Formula & Space group & Method & Remark & Highest-frequency Γ mode without LO–TO splitting [cm-1] \\
\hline
monoclinic Ge₂₃O₄₄(CO₄) & No. 5 & ML-r2SCAN+rVV10 & without LO-TO splitting & 1190 \\